{"formula": "amorphous In46Sn32Si15Pt7 oxide", "xc": "ML-r2SCAN+rVV10", "remark": "a learned potential made the glass", "mass density (ρ) [g/cm³]": 6.23}
{"formula": "a-Ge15Se52Pb33", "xc": "ML-r2SCAN+rVV10", "remark": "a learned potential made the glass", "mass density (ρ) [g/cm³]": 6.27}
{"formula": "a-Sn27Sb60Ga13", "xc": "ML-r2SCAN+rVV10", "remark": "a learned potential made the glass", "mass density (ρ) [g/cm³]": 6.11}
{"formula": "a-Ge26Sb32Se27Te15", "xc": "ML-r2SCAN+rVV10", "remark": "a learned potential made the glass", "mass density (ρ) [g/cm³]": 5.41}
{"formula": "amorphous 54SiO2-24.8Al2O3-21.2K2O (mol%)", "xc": "ML-r2SCAN+rVV10", "remark": "a learned potential made the glass", "mass density (ρ) [g/cm³]": 2.34}
{"formula": "amorphous 83.7TiO2-16.3Y2O3 (mol%)", "xc": "ML-r2SCAN+rVV10", "remark": "a learned potential made the glass", "mass density (ρ) [g/cm³]": 4.36}
{"formula": "a-Se29B34Fe19Si18", "xc": "ML-r2SCAN", "remark": "a learned potential made the glass", "mass density (ρ) [g/cm³]": 4.47}
{"formula": "a-Sb63As5Se32", "xc": "ML-r2SCAN+rVV10", "remark": "a learned potential made the glass", "mass density (ρ) [g/cm³]": 5.74}
{"formula": "amorphous Ga78Zn14Sb8 oxide", "xc": "ML-r2SCAN+rVV10", "remark": "a learned potential made the glass", "mass density (ρ) [g/cm³]": 5.40}
{"formula": "a-Ta80Ni11Al9", "xc": "ML-r2SCAN", "remark": "a learned potential made the glass", "mass density (ρ) [g/cm³]": 14.81}
{"formula": "amorphous Hf34W26Nb22Zr18 oxide", "xc": "ML-r2SCAN+rVV10", "remark": "a learned potential made the glass", "mass density (ρ) [g/cm³]": 6.31}
{"formula": "amorphous Ti44La20Bi20Ga16 oxide", "xc": "ML-r2SCAN+rVV10", "remark": "a learned potential made the glass", "mass density (ρ) [g/cm³]": 5.83}
{"formula": "amorphous Ge53P20Te17Se10", "xc": "ML-r2SCAN+rVV10", "remark": "a learned potential made the glass", "mass density (ρ) [g/cm³]": 4.87}
{"formula": "amorphous Si68Al26Y6 oxynitride with 30% N", "xc": "ML-r2SCAN+rVV10", "remark": "a learned potential made the glass", "mass density (ρ) [g/cm³]": 2.92}
{"formula": "amorphous 27.4In2O3-28WO3-25.5SnO2-19.1ZnO (mol%)", "xc": "ML-r2SCAN+rVV10", "remark": "a learned potential made the glass", "mass density (ρ) [g/cm³]": 6.74}
{"formula": "amorphous Zr52Y30Al18 oxynitride with 17% N", "xc": "ML-r2SCAN+rVV10", "remark": "a learned potential made the glass", "mass density (ρ) [g/cm³]": 5.06}